{"compound": "LaScGa2O6", "space_group": "R3", "method": "ML-r2SCAN meta-GGA", "static k value": 24}
{"compound": "Rh3P11", "space_group": "Cm", "method": "ML-r2SCAN meta-GGA", "static k value": 19}
{"compound": "NaFeMo2O8", "space_group": "P-3m1", "method": "ML-r²SCAN+U and HSE06", "static k value": 10}
{"compound": "MgBeSe₂", "space_group": "#129", "method": "ML-r2SCAN meta-GGA", "static k value": 13}
{"compound": "CuNbCO₅", "space_group": "#12", "method": "ML-r2SCAN meta-GGA", "static k value": 14}
{"compound": "BaTe₃Mo₃O₁₆", "space_group": "#2", "method": "ML-r2SCAN meta-GGA", "static k value": 22}
{"compound": "K₃Rb₃Re₂O₁₀", "space_group": "#15", "method": "ML-r2SCAN meta-GGA", "static k value": 8}
{"compound": "Be₂V(PO₄)₂", "space_group": "#165", "method": "ML-r²SCAN+U and HSE06", "static k value": 5.5}
{"compound": "Mg₅Cd₂Hg₃S₁₀", "space_group": "#1", "method": "ML-r²SCANh", "static k value": 9}
{"compound": "MgFe₃Ac₈O₁₆", "space_group": "#115", "method": "ML-r²SCAN+U, with HSE06's ε∞", "static k value": 27}
{"compound": "TlBiHf₂(BO₃)₄", "space_group": "#148", "method": "ML-r2SCAN meta-GGA", "static k value": 19}
{"compound": "VN₂O₇", "space_group": "#4", "method": "ML-r²SCAN+U and HSE06", "static k value": 6.4}
{"compound": "Al₂(FVO₃)₃", "space_group": "#176", "method": "ML-r2SCAN meta-GGA", "static k value": 7}
{"compound": "NiMoO₄", "space_group": "#12", "method": "ML-PBEsol+U", "static k value": 10}
{"compound": "Li6InN3", "space_group": "P-1", "method": "ML-r2SCAN meta-GGA", "static k value": 14}
{"compound": "Hf₂GeN₄", "space_group": "#55", "method": "ML-r2SCAN meta-GGA", "static k value": 56}
{"compound": "InAlS₃", "space_group": "#9", "method": "ML-r2SCAN meta-GGA", "static k value": 9}
{"compound": "Cs4Tl2Te3Br12", "space_group": "I4/mmm", "method": "ML-r²SCAN and r²SCAN+rVV10", "static k value": 16}
{"compound": "CuH₃₂C₂₉N₇", "space_group": "#4", "method": "ML-r²SCAN and r²SCAN+rVV10", "static k value": 3.7}
{"compound": "Co(HSeO₄)₂", "space_group": "#1", "method": "ML-r²SCAN+U and HSE06", "static k value": 5.9}
{"compound": "C₂H₇N₁₁", "space_group": "#2", "method": "ML-r2SCAN meta-GGA", "static k value": 4.0}
{"compound": "RaCdSiS₄", "space_group": "#40", "method": "ML-r²SCAN and r²SCAN+rVV10", "static k value": 9}
{"compound": "Ti₂WO₆", "space_group": "#12", "method": "ML-r²SCAN+U and HSE06", "static k value": 64}
{"compound": "Pd₂HfO₆", "space_group": "#58", "method": "ML-PBE0", "static k value": 19}
{"compound": "zircon-type SmAsO₄", "method": "ML-r2SCAN meta-GGA", "static k value": 9}
{"compound": "Na(NH₃)₂NH₂", "space_group": "#20", "method": "ML-r²SCAN and r²SCAN+rVV10", "static k value": 5.1}
{"compound": "Rb2C2N8·2H2O", "space_group": "P-1", "method": "ML-r²SCAN and r²SCAN+rVV10", "static k value": 4.7}
{"compound": "AlInCuSnS₄", "space_group": "#2", "method": "ML-r2SCAN meta-GGA", "static k value": 21}
{"compound": "Sc₄PaNb₃O₁₆", "space_group": "#25", "method": "ML-r2SCAN meta-GGA", "static k value": 56}
{"compound": "La₂Ag₂Se₃SO₁₆", "space_group": "#1", "method": "ML-r²SCAN+U and HSE06", "static k value": 10}
{"compound": "BaY₈Mg₃Sn₄Se₂₄", "space_group": "#99", "method": "ML-r2SCAN meta-GGA", "static k value": 16}
{"compound": "CaAlGeN3", "space_group": "P21", "method": "ML-r2SCAN meta-GGA", "static k value": 11}